Compound, Symmetry, System, Functional, Migration barrier [eV]
BiVSi2O6, C2/c, "Bi migration by the interstitial mechanism, charge: 1, path: the easiest", ML-r2SCAN+U on a learned potential's paths, 0.8
Ga2SiS5, P42/m, "Si migration by the interstitial mechanism, charge: 2, path: the easiest", ML-r2SCAN on a learned potential's paths, 0.8
Cu₃Ta₂O₈, "P1̄, no. 2", "Cu vacancy diffusion, ion charge: 2, path: the easiest", ML-HSE06 on a learned potential's paths, 1.1
Sr₃Ge, "Pmmn, no. 59", "Sr diffusing interstitially, path: the easiest", ML-r2SCAN on a learned potential's paths, 0.1
tantalum diboride, "P6/mmm, no. 191", "B vacancy diffusion, path: the easiest", ML-r2SCAN on a learned potential's paths, 1.4
Ba3CdGe2O8, P4/ncc, "Cd migration by the vacancy mechanism, charge: 2, path: the easiest", ML-r2SCAN+rVV10 on a learned potential's paths, 1.9
Ag₆Sb₃Te₂Se₁₀, "C2/m, no. 12", "Se vacancy diffusion, path: the easiest", ML-r2SCAN on a learned potential's paths, 0.9
Zn₁₁AlSn, "C2/m, no. 12", "Sn vacancy diffusion, path: the easiest", ML-r2SCAN on a learned potential's paths, 1.1
NiBiTeIO₉, "R3̄, no. 148", "Bi vacancy diffusion, ion charge: 2, path: the easiest", ML-r2SCAN on a learned potential's paths, 3.0
CuGaMo2O8, P2/c, "Cu migration by the vacancy mechanism, charge: 2, path: the easiest", ML-HSE06 on a learned potential's paths, 1.1
MgBe2P2, P-4m2, "Be migration by the vacancy mechanism, charge: 3, path: the easiest", ML-HSE06 on a learned potential's paths, 1.0
C4O2N10, P212121, "O migration by the interstitial mechanism, charge: 1, path: the easiest", ML-r2SCAN on a learned potential's paths, 0.7
Bi₈As₇P, "F4̄3m, no. 216", "Bi diffusing interstitially, ion charge: 3, path: the easiest", ML-r2SCAN+rVV10 on a learned potential's paths, 0.5
GaAlP2, P-4m2, "Al migration by the interstitial mechanism, charge: 3, path: the easiest", ML-r2SCAN on a learned potential's paths, 1.3
CaAlO(BO₃), "Pnma, no. 62", "Ca diffusing interstitially, ion charge: 2, path: the easiest", ML-r2SCAN on a learned potential's paths, 0.7
CsLiMo₃Se₁₀, "Pnma, no. 62", "Li diffusing interstitially, ion charge: 1, path: the easiest", ML-r2SCAN on a learned potential's paths, 0.3
CsAlTiO4, Imm2, "Ti migration by the vacancy mechanism, charge: 2, path: the easiest", ML-HSE06 on a learned potential's paths, 1.8
PrNi₇, "C2/m, no. 12", "Ni vacancy diffusion, path: the easiest", ML-r2SCAN on a learned potential's paths, 1.1
Cs2LaS2, R-3m, "S migration by the interstitial mechanism, path: the easiest", ML-r2SCAN on a learned potential's paths, 0.8
BeCdS₂, "P4̄m2, no. 115", "Cd diffusing interstitially, ion charge: 2, path: the easiest", ML-r2SCAN+rVV10 on a learned potential's paths, 0.4
In₂AlAs₃, "I4̄m2, no. 119", "In vacancy diffusion, ion charge: 3, path: the easiest", ML-HSE06 on a learned potential's paths, 1.5
CaBr2, Pnma, "Ca migration by the vacancy mechanism, charge: 2, path: the easiest", ML-r2SCAN+rVV10 on a learned potential's paths, 0.9
KLaP2S6, P21/c, "S migration by the vacancy mechanism, charge: -2, path: the easiest", ML-r2SCAN+rVV10 on a learned potential's paths, 0.9
Bi2OTe2, P4/nmm, "Bi migration by the vacancy mechanism, charge: 3, path: the easiest", ML-HSE06 on a learned potential's paths, 0.9
SrTiO3, Pnma, "Sr migration by the vacancy mechanism, charge: 2, path: the easiest", ML-r2SCAN on a learned potential's paths, 3.7
Ag₂MgSnS₄, "P4̄2m, no. 111", "Sn diffusing interstitially, ion charge: 1, path: the easiest", ML-HSE06 on a learned potential's paths, 0.6
Mn₂V₆SeO, "P4/mmm, no. 123", "vanadium vacancy diffusion, path: the easiest", ML-r2SCAN on a learned potential's paths, 1.2
TiAlGaP₂S₈, "P1̄, no. 2", "P vacancy diffusion, ion charge: 1, path: the easiest", ML-r2SCAN+rVV10 on a learned potential's paths, 1.2
Pb4Lu2O7, P21, "O migration by the vacancy mechanism, charge: -2, path: the easiest", ML-r2SCAN on a learned potential's paths, 0.6
nickel diselenite, "Pbcn, no. 60", "O vacancy diffusion, ion charge: -2, path: the easiest", ML-HSE06 on a learned potential's paths, 0.8
Tm₄Zr₃O₁₂, "P1̄, no. 2", "Tm vacancy diffusion, ion charge: 3, path: the easiest", ML-r2SCAN on a learned potential's paths, 2.9
Np₂SeO, "P3m1, no. 156", "Se vacancy diffusion, path: the easiest", ML-r2SCAN on a learned potential's paths, 1.8